Crystal, Space group, Theory, Elastic shear modulus [GPa]
Cr₃Mo₂V₄, P3̄m1, ML-r2SCAN meta-GGA, 81
AgMn6(P3O10)(P2O7)2, P21/m, ML-r²SCAN+U, 39.9